Estimates for ideal, clean interfaces

1. cubic MgPd(100)/rock-salt GdSb(100) junction: ML-predicted r2SCAN+rVV10 work of separation 2.58 J/m^2
2. cubic PtAl(100)/monoclinic ScNbO₄(010) junction: ML-predicted r2SCAN+rVV10 (remark: this method failed a lab check: work of separation) work of separation 1.39 J/m^2
3. orthorhombic Cu₂GeTe₃(121)/FeB-type ZrGe(010) junction: ML-predicted r2SCAN+rVV10 work of separation 1.53 J/m^2
4. rock-salt HgPo(100)/cubic Li₃Sb(100) junction: ML-predicted r2SCAN+rVV10 (remark: this method failed a lab check: work of separation) work of separation 1.27 J/m^2
5. bcc Na(110)/tetragonal BaCu₂O₂(100) junction: ML-predicted r2SCAN+rVV10 (remark: this method failed a lab check: work of separation) work of separation 0.71 J/m^2
6. C2/m PaOBr3(10-1) on P4/mmm Ca3BN3(110): ML-predicted r2SCAN+rVV10 work of separation 0.44 J/m^2
7. Pm-3m TmIn3(110) on Imma Ca3GeO(121): ML-predicted r2SCAN+rVV10 (remark: this method failed a lab check: work of separation) work of separation 1.45 J/m^2
8. hexagonal YB₂(10-11)/MAX-phase Ti₂GaN(0001) junction: ML-predicted r2SCAN+rVV10 work of separation 3.66 J/m^2
9. cubic RhSi(100)/NaCl-type LaBi(100) junction: ML-predicted r2SCAN+rVV10 work of separation 1.97 J/m^2
10. cubic ScPt(110)/trigonal Si₃N₄(10-10) junction: ML-predicted r2SCAN+rVV10 (remark: this method failed a lab check: work of separation) work of separation 3.14 J/m^2
11. tetragonal Sn(110)/tetragonal CrO₂(101) junction: ML-predicted r2SCAN+rVV10 work of separation 1.27 J/m^2
12. Im-3m Fe(111) on Fd-3m LaMg2(111): ML-predicted r2SCAN+rVV10 work of separation 2.85 J/m^2
13. hexagonal NbSe₂(0001)/SnSe(100) [Pnma] junction: ML-predicted r2SCAN+rVV10 (remark: this method failed a lab check: work of separation) work of separation 0.48 J/m^2
14. hexagonal Ta₃AlC₂(0001)/hexagonal LaSeF(10-12) junction: ML-predicted r2SCAN+rVV10 (remark: this method failed a lab check: work of separation) work of separation 1.89 J/m^2
15. Cmcm AgCuS(010) on Fd-3m ZnAl2O4(100): ML-predicted r2SCAN+rVV10 work of separation 1.11 J/m^2
16. P213 FeSi(110) on P42/mnm MgF2(100): ML-predicted r2SCAN+rVV10 work of separation 0.38 J/m^2
17. fcc Cu(111)/cubic PmPo(100) junction: ML-predicted r2SCAN+rVV10 work of separation 1.85 J/m^2
18. Td-WTe₂(001)/cubic PtAl(110) junction: ML-predicted r2SCAN+rVV10 work of separation 0.93 J/m^2
19. cubic Y₂Ti₂O₇(100)/hexagonal AlN(10-10) junction: ML-predicted r2SCAN+rVV10 work of separation 1.61 J/m^2
20. Fm-3m ScSe(100) on P-31m SrSb2O6(10-12): ML-predicted r2SCAN+rVV10 (remark: this method failed a lab check: work of separation) work of separation 2.16 J/m^2
21. Pa-3 CuS2(100) on P-6m2 NbN(10-10): ML-predicted r2SCAN+rVV10 work of separation 0.63 J/m^2
22. P63mc MoN(11-20) on Fd-3m Fe3O4(111): ML-predicted r2SCAN+rVV10 work of separation 3.68 J/m^2
23. Fd-3m CoAl2O4(111) on C2/m NiPS3(001): ML-predicted r2SCAN+rVV10 work of separation 0.65 J/m^2
24. tetragonal BaNb₄O₆(001)/trigonal Li₂CeP₂(0001) junction: ML-predicted r2SCAN+rVV10 (remark: this method failed a lab check: work of separation) work of separation 1.06 J/m^2
25. Cu3Au-type PaIr₃(110)/mullite-type Bi₂Al₄O₉(010) junction: ML-predicted r2SCAN+rVV10 (remark: this method failed a lab check: work of separation) work of separation 2.07 J/m^2
26. tetragonal Ta₂Se(001)/ferroelectric orthorhombic ZrO₂(100) junction: ML-predicted r2SCAN+rVV10 (remark: this method failed a lab check: work of separation) work of separation 0.37 J/m^2
27. D03 LaMg₃(111)/TiO₂(101) [P4₂/mnm] junction: ML-predicted r2SCAN+rVV10 (remark: this method failed a lab check: work of separation) work of separation 2.18 J/m^2
28. Pm-3m PrB6(111) on P4/mbm KAlF4(102): ML-predicted r2SCAN+rVV10 (remark: this method failed a lab check: work of separation) work of separation 0.36 J/m^2
29. cubic Cu₃TaSe₄(110)/tetragonal InGaSb₂(100) [zincblende (110)] junction: ML-predicted r2SCAN+rVV10 work of separation 0.6 J/m^2
30. orthorhombic perovskite SrRuO₃(100)/hexagonal GaN(11-20) junction: ML-predicted r2SCAN+rVV10 (remark: this method failed a lab check: work of separation) work of separation 1.16 J/m^2
31. body-centered tetragonal In(101)/AlB2-type YbSi₂(10-11) junction: ML-predicted r2SCAN+rVV10 work of separation 1.08 J/m^2
32. hexagonal Tm(10-10)/cubic SrTiO₃(100) junction: ML-predicted r2SCAN+rVV10 (remark: this method failed a lab check: work of separation) work of separation 2.96 J/m^2